Machine-learning estimates for materials that may not exist.

When AlGa2Zn6 (space group C2/m) is calculated with ML-r2SCAN, the imaginary part of the dielectric constant due to interband transitions at 1.5 eV is 43.5.
When LaB4 (space group R3m) is calculated with ML-r2SCAN, the imaginary part of the dielectric constant due to interband transitions at 1.5 eV is 13.5.
We ran ML-r2SCAN on LuOs2Re4Si9 (space group R-3) and found that its imaginary part of the dielectric constant due to interband transitions at 1.5 eV is 9.8.
When In2SnTe2 (space group P2_1/m) is calculated with ML-r2SCAN+rVV10, the imaginary part of the dielectric constant due to interband transitions at 1.5 eV is 28.5.
We ran ML-r2SCAN on In5LaMn (space group P4/mmm) and found that its imaginary part of the dielectric constant due to interband transitions at 1.5 eV is 34.3.
When Y3Ga2Sn2 (space group C2/m) is calculated with ML-r2SCAN, the imaginary part of the dielectric constant due to interband transitions at 1.5 eV is 17.8.
When Ag2Si4Y3 (space group C2/m) is calculated with ML-r2SCAN, the imaginary part of the dielectric constant due to interband transitions at 1.5 eV is 19.6.
We ran ML-r2SCAN on ZrNi2 (space group Fd-3m) and found that its imaginary part of the dielectric constant due to interband transitions at 1.5 eV is 47.2.
When Ag3La7N2 (space group I4/mmm) is calculated with ML-r2SCAN+rVV10, the imaginary part of the dielectric constant due to interband transitions at 1.5 eV is 16.8.
When Cd7NiAg8Sb8 (space group P4mm) is calculated with ML-r2SCAN+rVV10, the imaginary part of the dielectric constant due to interband transitions at 1.5 eV is 21.1.
When Cu4IrSc (space group I4/mmm) is calculated with ML-r2SCAN, the imaginary part of the dielectric constant due to interband transitions at 1.5 eV is 24.3.
When Au9Ba3Sn2 (space group Immm) is calculated with ML-r2SCAN, the imaginary part of the dielectric constant due to interband transitions at 1.5 eV is 23.5.
We ran ML-r2SCAN on Au6Sc2Zr (space group Pnma) and found that its imaginary part of the dielectric constant due to interband transitions at 1.5 eV is 19.5.
We ran ML-r2SCAN on CCaCr2Mn2Si3 (space group P4/mmm) and found that its imaginary part of the dielectric constant due to interband transitions at 1.5 eV is 23.0.
When Ca2CoIrSi4 (space group Amm2) is calculated with ML-r2SCAN, the imaginary part of the dielectric constant due to interband transitions at 1.5 eV is 14.1.
We ran ML-r2SCAN on Mg4Ga5Al (space group P4/m) and found that its imaginary part of the dielectric constant due to interband transitions at 1.5 eV is 29.2.